None of the values below was calculated or measured; each is a machine-learned estimate of what the named method would yield. Some random noise has been added.

ML-estimated r2SCAN predicts the segregation energy (final minus initial energy as the dopant leaves the semiconductor interior for the best interface site) for In on a host lattice site at the Ge(100) face beneath a layer of Re (remark: an idealized interface) to be -1.1 eV.
In ML-estimated r2SCAN, the interfacial segregation energy associated with the Al-on-Si substitution placed at the Ca5Ge3-on-Si(110) interface (remark: an idealized interface) is about -1.5 eV.
The value we adopt for the ML-estimated r2SCAN segregation energy of substitutional Mg where TiIr (relaxed from COD 1523519) meets Si(100) (remark: an idealized interface) is -2.7 eV.
Within the ML-estimated r2SCAN approximation, the segregation energy (best interface site versus semiconductor bulk, negative values favour pile-up) for the Y3Ge5 (AlB2 type with ordered vacancies)/Si(111) heterointerface hosting substitutional Be (remark: an idealized interface) takes the value -1.4 eV.
For a single Mo interstitial at the junction of EuSi2 (ThSi2 type) and Si(110) (remark: an idealized interface), the dopant segregation energy at the ML-estimated r2SCAN level of theory is -2.9 eV.
Using ML-estimated r2SCAN, we find that the interface segregation energy for Se on a host lattice site in the interfacial region of ScGe (CrB type)/SiGe(100) (remark: an idealized interface) is -1.0 eV.
The interfacial segregation energy (energy at the preferred interface site, taking the semiconductor interior as zero) obtained with ML-estimated r2SCAN for Ni2Ge on Ge(100) with the Au interstitial at the interface (remark: an idealized interface) is about -2.6 eV.
This section concerns the O_i defect where NiGe (MnP type) meets Si(110) (remark: an idealized interface), whose interface segregation energy in ML-estimated r2SCAN is -0.5 eV.
With ML-estimated r2SCAN, the segregation energy (best interface site versus semiconductor bulk, negative values favour pile-up) for C on the Ge sublattice in the interfacial region of a-La0.6Al0.4O1.5/Ge(100) (remark: an idealized interface; a learned potential made the glass) is about -1.24 eV.
For the Mo_i defect at the a-SiO1.22N0.52/Si(100) interface (remark: an idealized interface; a learned potential made the glass), ML-estimated r2SCAN gives the segregation energy (negative when the best interface site is more stable than a site inside the semiconductor) as about 0.1 eV.
What does ML-estimated r2SCAN give for the segregation energy (minimum dopant energy over interface sites minus its energy within the semiconductor) of Ga at a site normally held by Si at an interface site in the V3Si/SiGe(100) stack (remark: an idealized interface)? -0.7 eV.
Property: segregation energy (minimum dopant energy over interface sites minus its energy within the semiconductor); system: an interface between ScGe (CrB type) and Ge(100) containing a single Be atom replacing Ge (remark: an idealized interface); ML-estimated r2SCAN value: about -1.8 eV.
Our ML-estimated r2SCAN estimate of the segregation energy (minimum dopant energy over interface sites minus its energy within the semiconductor) for an interface between Y3Ge5 and Si(111) containing a single Mg atom replacing Si (remark: an idealized interface) is -2.29 eV.
The predicted interfacial segregation energy for interstitial Na where CoSi (FeSi type) meets Si(110) (remark: an idealized interface), using ML-estimated r2SCAN, is -2.1 eV.
With ML-estimated r2SCAN, the solute segregation energy (energy with the dopant at its preferred interface site less that with it in the semiconductor) for the Ru interstitial at the Si(100) face beneath a layer of Mo (remark: an idealized interface) is about -2.3 eV.
At the ML-estimated r2SCAN level, the segregation energy for an interface between HfGe and Si(110) containing As on a host lattice site (remark: an idealized interface) is -0.80 eV.
At the ML-estimated r2SCAN level, the dopant segregation energy for an interstitial Ru atom in the interfacial region of V3Ge (relaxed from COD 1538974)/Si(111) (remark: an idealized interface) is -3.60 eV.
Going by ML-estimated r2SCAN, the interfacial segregation energy (energy at the preferred interface site, taking the semiconductor interior as zero) for an interstitial Al atom at the interface of Ga (α-gallium) on Si(111) (remark: an idealized interface) should be -2.0 eV.
